# Estimates from a network trained on simulations for materials that may not exist (not simulated directly)

| formula | functional | remark | E_c − E_F at the interface [eV] |
|---|---|---|---|
| Sr₅Si₃/3C-SiC(001) stack | ML-r2SCAN with HSE06 band edges | this method failed a lab check | 0.47 |
| TiCr2 on ZnO(0001) | ML-r2SCAN with HSE06 band edges | this method failed a lab check | -0.62 |